Machine-learning estimates, not calculations

1. RuAl(111) (Pm$\bar{3}$m)/GeS(100) (Pnma) interface: estimated r²SCAN+rVV10 (remark: this method failed a lab check: work of separation) ideal work of separation 3.22 J/m2
2. CoAl(110) bonded to Ta$_{2}$Si(101): estimated r²SCAN+rVV10 (remark: this method has passed no lab check, and failed one on pairs that react) ideal work of separation 3.87 J/m2
3. Bi$_{2}$OS$_{2}$(001) (P4/nmm)/LaCuOSe(102) (P4/nmm) interface: estimated r²SCAN+rVV10 ideal work of separation 0.73 J/m2
4. CdCN$_{2}$(01$\bar{1}$2) (R$\bar{3}$m)/NaInS$_{2}$(10$\bar{1}$4) (R$\bar{3}$m) interface: estimated r²SCAN+rVV10 ideal work of separation 0.46 J/m2